Machine-learning estimates, not calculations

Hf<sub>5</sub>Te<sub>4</sub>(110) [I4/m]/Zr<sub>2</sub>Se(100) [Pnnm] interface by ML-estimated r²SCAN+rVV10 -> work of separation 1.24 J/m²
Cr<sub>5</sub>B<sub>3</sub>(101) [I4/mcm]/CuGaS<sub>2</sub>(101) [I-42d] interface by ML-estimated r²SCAN+rVV10 (remark: this method failed a lab check: work of separation) -> work of separation 2.98 J/m²
Cmcm BaPd(010) on P63/mmc Pm(0001) by ML-estimated r²SCAN+rVV10 -> work of separation 1.3 J/m²
MoP<sub>2</sub>(021) [Cmc2<sub>1</sub>]/Ti(0001) [P6<sub>3</sub>/mmc] interface by ML-estimated r²SCAN+rVV10 -> work of separation 4.19 J/m²
C-terminated antiperovskite-type Ti<sub>3</sub>AlC(001)–Cd(0001) interface by ML-estimated r²SCAN+rVV10 (remark: this method has passed no lab check, and failed one on pairs that react) -> work of separation 1.7 J/m²
TiAl<sub>3</sub>(112) [I4/mmm]/Co<sub>2</sub>B(211) [I4/mcm] interface by ML-estimated r²SCAN+rVV10 -> work of separation 4.07 J/m²
CaWO<sub>4</sub>(001) [I4<sub>1</sub>/a]/ZnAs(100) [Pbca] interface by ML-estimated r²SCAN+rVV10 -> work of separation 0.46 J/m²
WC(10-10) [P-6m2]/ZrRh<sub>3</sub>(100) [Pm-3m] interface by ML-estimated r²SCAN+rVV10 -> work of separation 5.81 J/m²
Cu<sub>6</sub>Sn<sub>5</sub>(100) [C2/c]/BaTiO<sub>3</sub>(110) [P4mm] interface by ML-estimated r²SCAN+rVV10 (remark: this method failed a lab check: work of separation) -> work of separation 0.73 J/m²
BaNbO<sub>3</sub>(100) [Pm-3m]/AgLaOS(102) [P4/nmm] interface by ML-estimated r²SCAN+rVV10 (remark: this method failed a lab check: work of separation) -> work of separation 1.58 J/m²
Co<sub>2</sub>MnSi(111) [Fm-3m]/PdCoO<sub>2</sub>(01-12) [R-3m] interface by ML-estimated r²SCAN+rVV10 -> work of separation 2.98 J/m²
Ca<sub>4</sub>As<sub>2</sub>O(101) [I4/mmm]/TiO<sub>2</sub>(101) [P4<sub>2</sub>/mnm] interface by ML-estimated r²SCAN+rVV10 -> work of separation 1.54 J/m²
CuAl<sub>2</sub>(110) [I4/mcm]/Al<sub>2</sub>O<sub>3</sub>(0001) [R-3c] interface by ML-estimated r²SCAN+rVV10 (remark: this method failed a lab check: work of separation) -> work of separation 2.05 J/m²
P-421m BaS3(001) on P2/c ZnWO4(111) by ML-estimated r²SCAN+rVV10 -> work of separation 0.35 J/m²
Au(100) [Fm-3m]/W<sub>2</sub>C(111) [Pbcn] interface by ML-estimated r²SCAN+rVV10 -> work of separation 3.38 J/m²
Pm-3m YbIn(100) on Fm-3m K2S(111) by ML-estimated r²SCAN+rVV10 (remark: this method failed a lab check: work of separation) -> work of separation 0.58 J/m²
P6/mmm YSi2(10-10) on Im-3 IrAs3(110) by ML-estimated r²SCAN+rVV10 (remark: this method failed a lab check: work of separation) -> work of separation 2.04 J/m²
P63/mcm Ti5Si3(0001) on Fm-3m Cs2TeBr6(111) by ML-estimated r²SCAN+rVV10 (remark: this method failed a lab check: work of separation) -> work of separation 1.47 J/m²
YPt<sub>2</sub>(100) [Fd-3m]/Y<sub>3</sub>Ge<sub>5</sub>(010) [Fdd2] interface by ML-estimated r²SCAN+rVV10 -> work of separation 2.38 J/m²
R-3m RbLuS2(10-11) on Pna21 MgSiN2(100) by ML-estimated r²SCAN+rVV10 -> work of separation 0.56 J/m²
YbSi<sub>2</sub>(10-11) [P6/mmm]/Sb<sub>2</sub>Te<sub>3</sub>(0001) [R-3m] interface by ML-estimated r²SCAN+rVV10 (remark: this method failed a lab check: work of separation) -> work of separation 0.61 J/m²
Pb(111) [Fm-3m]/LaCu<sub>2</sub>(0001) [P6/mmm] interface by ML-estimated r²SCAN+rVV10 -> work of separation 1.73 J/m²
thortveitite-type Y<sub>2</sub>Si<sub>2</sub>O<sub>7</sub>(110)–Ca(001) interface by ML-estimated r²SCAN+rVV10 (remark: this method failed a lab check: a work of adhesion's change between two substrates) -> work of separation 1 J/m²
CoPt(100) [P4/mmm]/TbHg(110) [Pm-3m] interface by ML-estimated r²SCAN+rVV10 -> work of separation 3.95 J/m²